Machine-learning estimates, not calculations

ML-predicted r2SCAN gives diffusing Ta interstitials, q = +1 in 4H-SiC an activation energy for migration of 2.34 eV.
ML-predicted r2SCAN gives the 0 state of Pd(i) in GeO2 (rutile) a migration energy of 0.37 eV.